Surrogate-model predictions

ZrO2 (space group P42/nmc), Mo migration by the interstitial mechanism, tetragonal, charge +2 / ML-predicted r2SCAN / migration barrier: 2.2 eV
polar orthorhombic HfO2 (space group Pca21), N interstitial migration, 3+ charge state / ML-predicted r2SCAN / migration barrier: 0.9 eV
ZnTe (space group F-43m), Ru migration by the interstitial mechanism, zinc-blende, charge +4 / surrogate r2SCAN / migration barrier: 1.49 eV
SiC (space group F-43m), P migration by the interstitial mechanism, 3C, charge -1 / ML-r2SCAN / migration barrier: 1.7 eV